These calculated values have been blurred a little, so none is exact

Formula	Case	Functional	Transition level for -1/-2 relative to the VBM [eV]
polar orthorhombic HfO2	Ti-on-Hf substitution immediately neighbouring Y occupying one Hf site	approximate HSE06	4.22